# Estimates from a network trained on simulations for real and hypothetical materials

trigonal Sn<sub>2</sub>IrPd(10-10) (space group No. 164) by ML-RPBE => work function φ 4.18 eV
monoclinic PdCsF<sub>5</sub> (space group No. 15) by ML-r2SCAN meta-GGA (remark: without LO-TO splitting) => ω<sub>max</sub>(Γ) 634 cm^-1